Predictions of a model fitted to DFT for materials that may not exist (not first-principles results).

PaIr₃(110) (Pm-3m) on top of AgI(100) (F-43m) was studied in ML-r2SCAN+rVV10 (remark: this method failed a lab check), where its work of separation equals 1.75 J/m².
Within ML-r2SCAN+U, LiCo₂O₄ (lithium cobalt oxide) (space group P2/m) is found to have a mean electron mass of 5.0 electron masses.
Within ML-r2SCAN, Nd₃Sc₄Ge₂ (neodymium scandium germanide) (space group I4/mmm) is found to have an energy of formation of -0.48 eV per atom.
Within ML-HSE06+SOC, the In₀.₁₈₇₅Ga₀.₈₁₂₅As₀.₃₁₂₅Sb₀.₆₈₇₅–In₀.₀₆₂₅Al₀.₂₅Ga₀.₆₈₇₅Sb heterointerface (substrate: GaSb(110)) (remark: this method failed a lab check) is found to have a hole barrier from the first layer into the second of -0.03 eV.
Within ML-r2SCAN, a (012)-oriented Ti₁₁B₁₈C₂ surface (space group Immm) is found to have a work function of 4.25 eV.
ZnCu₂GeTe₄ (space group I-42m) was studied in ML-r2SCAN, where its electronic permittivity by r2SCAN equals 14.4.
Within ML-r2SCAN, a single tellurium impurity atom in fcc Pd is found to have a heat of solution from its element of -0.84 eV.
Mg on Na's site in NaLi3SiO4 (space group I41/a) was studied in ML-HSE06 (remark: further charges may be stable), where its transition level above valence band (+1/0) equals 5.87 eV.
InVO₃ (indium vanadium oxide) (space group R-3) was studied in ML-r2SCAN+U (remark: without LO-TO splitting), where its top optical phonon equals 654 cm⁻¹.
The (0001) face of TaScAlC (tantalum scandium aluminum carbide) (space group P-3m1) was studied in an ML model of the study of adsorption in HSE06 (starting from r2SCAN's structures), where its adsorption energy of H by HSE06 equals -1.52 eV.
Within ML-r2SCAN with HSE06 band edges, a Vac_{Fe} center in BiFeSr₂S₄O (space group P-1) (in the growth that favours it most) (remark: further charges may be stable) is found to have a formation energy with Fermi level in mid gap of 1.55 eV.
a crystalline CuWC₂/amorphous HfSiO₄ stack, with 2 interfacial O atoms per nm² was studied in ML-r2SCAN (remark: a learned potential made the glass; this method failed a lab check), where its effective work function equals 4.72 eV.
Within ML-r2SCAN with HSE06 band edges, ScP on CdZnTe₂(110) (remark: this method failed a lab check) is found to have an electron barrier of 0.63 eV.
Li₄NCl (space group R-3m) was studied in ML-r2SCAN, where its mean electron mass equals 0.44 electron masses.
Within ML-r2SCAN, Ba₂In₂O₅ (barium indium oxide) (space group P4/mmm) is found to have a mean electron mass of 0.264 electron masses.
Within ML-r2SCAN+rVV10, the (001) surface of Ca4Sb2O (space group I4/mmm) is found to have an ionization potential of 3.85 eV.
Within ML-r2SCAN, a crystalline WZrC₂/amorphous HfSiO₄ stack (remark: a learned potential made the glass) is found to have a unrelaxed work of separation of 1.26 J/m².
Within ML-r2SCAN+rVV10, amorphous Al₀.₇Zr₀.₁₃In₀.₀₃Se₀.₁₄ (remark: a learned potential made the glass) is found to have a formation energy of -0.25 eV/atom.
Y2Ru2Ga3 (space group C2/m) was studied in ML-r2SCAN, where its shear modulus equals 46.2 GPa.
Pm-3m TaIr3(110) on P2/c YTaO4(001) was studied in ML-r2SCAN+rVV10 with HSE06 band edges (remark: this method failed a lab check), where its electron barrier equals 1.68 eV.
VMg₄Ca₂PO₈ (space group Cm) was studied in ML-HSE06, on the structure from r2SCAN+U, where its electronic permittivity equals 3.41.
Within ML-r2SCAN+rVV10, MoB₂S₄ (space group R-3m) is found to have a mean electron mass of 0.62 electron masses.
Within ML-r2SCAN+D4, Li3Hf2Ir4Te12 (space group P-3m1) is found to have an energy of formation of -0.64 eV per atom.
Within ML-r2SCAN, intermetallic Ba₄AuZn₂ (space group I4/mmm) is found to have a predicted band gap of 0.00 eV.